These calculated values have been blurred a little, so none is exact.

[approximate HSE06] The transition level above valence band (0/-1) for Mg on Hf's site next to Y on Hf's site in HfO2 (Pca21) is about 1.1 eV.
According to approximate r2SCAN+rVV10 with HSE06 band edges, the hole barrier for Pm-3m HoRh(110) on Fd-3m Mg2GeO4(110) (remark: this method failed a lab check: a barrier's change between two metals on one substrate; 4f levels left out) equals about 4.5 eV.
Within approximate HSE06, the binding energy (positive if they attract) (between neutral defects) for the Be_{Ga}-Be_{i} complex in wurtzite GaN comes to 5.0 eV.
With approximate r2SCAN, the migration barrier (along [0 0 1]) for copper hopping between interstitial positions in α-quartz SiO2 (P3221, No. 154, +1 charge state) is about 0.1 eV.
This section concerns diffusion of platinum-site tin via platinum vacancies in fcc Pt (Fm-3m, No. 225), whose activation energy of diffusion in approximate r2SCAN is 1.10 eV.
Question: For a film of ScAl3N4 (010) [wurtzite (11-20)] on CaF2 (111), what is the conduction offset (film less substrate) in approximate r2SCAN+rVV10 with HSE06 band edges? Answer: about 0.1 eV.
The table lists the approximate r2SCAN+rVV10 with HSE06 band edges hole barrier for hexagonal NbN (10-11)/Y2MoO6 (110) (remark: this method failed a lab check: a barrier's change between two metals on one substrate) as about 2.85 eV.
For Ru (10-12) GB with S_i (site 1) + C_i (site 3), approximate r2SCAN gives the segregation energy per defect as -0.93 eV.
Within approximate HSE06, the binding energy (positive if they attract) (between neutral defects) for Li on Zn's site next to Si on Zn's site in wurtzite ZnO (P63mc) (remark: a level of Li_Zn(0) may be missing; Li_Zn probably holds its hole too weakly here) comes to 3.1 eV.
The approximate HSE06 data give the binding energy (positive if they attract) (F_O(-1) + v_O(0) → F_O–v_O(-1)) for the F_{O}-V_{O} complex in cubic Y2O3 (Ia-3, No. 206) (remark: F_O–v_O(-1) has rearranged away from the named sites) as -0.01 eV.
What does approximate r2SCAN give for the unrelaxed work of separation of a film of Ba3Re on a-ZrO2 (remark: a learned potential made the glass)? 3.07 J/m².
For the Ge_{Si}-C_{i} complex in c-Si, we find the approximate HSE06 transition level below conduction band (0/-1) to be 0.24 eV.
The table lists the approximate r2SCAN+rVV10 with HSE06 band edges hole barrier for LaPt2 (110)/AlP (110) (remark: this method failed a lab check: a barrier's change between two metals on one substrate) as about 1.8 eV.
Approximate r2SCAN (VASP, relaxed) puts the segregation energy from the bulk for Si-site As at the junction of amorphous Ti0.50(Si,Ge)0.50 with Si0.5Ge0.5 (wide sample no. 1, plane 4, site no. 1, local environment: 2 Ge, 2 Si) at about -0.86 eV.
In the case of the Si0.5Ge0.5/Si(001) interface containing Cl interstitials (1.69×10¹⁴ per cm²) (remark: the alloy is an ordered stand-in), the segregation energy (from the interior of Si0.5Ge0.5) from approximate HSE06 is about -0.02 eV.
